Approximate values from a learned model for possibly hypothetical materials (not simulated directly):

1. cubic ZrB₁₂(111) on monoclinic Al₂O₃(100): ML-r2SCAN+rVV10 with HSE06 band edges (remark: this method failed a lab check) electron barrier 2.41 eV
2. WC-type MoP(101̄0) on trirutile ZnSb₂O₆(100): ML-r2SCAN+rVV10 with HSE06 band edges (remark: this method failed a lab check) electron barrier -0.29 eV